formula & space group & system & functional & remark & acceptor level (0/-1) above E_v [eV] \\
\hline
orthorhombic HgSe4Zn3 & Pmn21 & substitutional lithium impurity at the mercury site & ML-DFT-HSE06 & further charges may be stable & 0.04 \\
monoclinic C15H13F & Cc & substitutional oxygen impurity at the fluorine site & ML-DFT-HSE06 & further charges may be stable & 2.48 \\